Note: every value here is a machine-learned estimate of the named method's result; none was calculated or measured. Some random noise has been added.

Q: What is the estimated DFT (r2SCAN) bulk-to-interface segregation energy for substitutional Sn on the Si site at the Si(111) face beneath a layer of Er (remark: an idealized interface)? A: 0.0 eV.
Going by estimated DFT (r2SCAN), the interfacial segregation energy (energy at the preferred interface site, taking the semiconductor interior as zero) for a substitutional Sb atom at the interface of Si(110) with an overlayer of CuS2 (remark: an idealized interface) should be about -0.5 eV.
This section concerns an interstitial F atom placed at the a-AlO1.29N0.14-on-Si(100) interface (remark: an idealized interface; a learned potential made the glass), whose best-site segregation energy (interface minus semiconductor interior) in estimated DFT (r2SCAN) is -1.32 eV.
The estimated DFT (r2SCAN) number for the interfacial segregation energy (energy at the preferred interface site, taking the semiconductor interior as zero) of the Nb_i defect sitting between the Bi film and the Si(100) surface (remark: an idealized interface) is about -0.2 eV.
Note on a substitutional S atom at an interface site in the Mo3Ga/Si(110) stack (remark: an idealized interface): segregation energy per atom (most stable interface position minus a position inside the semiconductor) with estimated DFT (r2SCAN) is -3.01 eV.
The estimated DFT (r2SCAN) result for the interface segregation energy (lowest-energy interface site minus semiconductor bulk site) of an interface between ZrW2 and Si(100) containing the Se_Si substitutional defect (remark: an idealized interface) is -2.2 eV.
Estimated DFT (r2SCAN) | an extra Ru atom between lattice sites at the SiGe3(001) face beneath a layer of a-Dy0.6Hf0.4O1.7 (remark: an idealized interface; a learned potential made the glass) | interface segregation energy (referenced to the dopant inside the semiconductor, negative if the best interface site attracts it) | -1.5 eV
Going by estimated DFT (r2SCAN), the bulk-to-interface segregation energy for the Tl (hcp)/Ge(111) heterointerface hosting one W atom in an interstitial position (remark: an idealized interface) should be -1.6 eV.
For the As_Si substitutional defect at the interface that SiGe(100) forms with TaSn2 (relaxed from COD 1527604) (remark: an idealized interface), we find the estimated DFT (r2SCAN) best-site segregation energy to be -1.2 eV.
Estimated DFT (r2SCAN) puts the best-site segregation energy (interface minus semiconductor interior) for Ga at a site normally held by Si at the Si(100) face beneath a layer of CaGe (remark: an idealized interface) at about -0.36 eV.
Using estimated DFT (r2SCAN), we find that the best-site segregation energy for the Rh2Ge/Si(100) interface with an extra F atom between lattice sites (remark: an idealized interface) is about -1.1 eV.
Note that the estimated DFT (r2SCAN) energy of segregation (dopant at the optimal interface site minus dopant in the semiconductor) for In on Ge(110) with interstitial B at the interface (remark: an idealized interface) is -2.1 eV.
The value we adopt for the estimated DFT (r2SCAN) interface segregation energy (lowest-energy interface site minus semiconductor bulk site) of an interface between ErAs (rock salt) and SiGe(100) containing substitutional As (remark: an idealized interface) is about -1.36 eV.
The estimated DFT (r2SCAN) value of the interfacial dopant segregation energy for one Al atom in an interstitial position located at the Si(100)/a-Al2Mg2O5 boundary (remark: an idealized interface; a learned potential made the glass) is about -2.4 eV.
If you need the segregation energy for one Co atom in an interstitial position placed at the Cr-on-SiGe(110) interface (remark: an idealized interface), estimated DFT (r2SCAN) gives -2.8 eV.
For a system consisting of substitutional Ge on the Si site at the plane of contact between IrSn and Si(100) (remark: an idealized interface), the estimated DFT (r2SCAN) segregation energy (dopant energy at the best interface site minus that inside the semiconductor) is -0.01 eV.
